Estimated by a model fitted to DFT

cubic AlSb (110) covered by trigonal Ta2C (0001) | estimated r²SCAN+rVV10 (remark: this method failed a lab check: work of separation) | work of separation W_sep 2.6 J m⁻²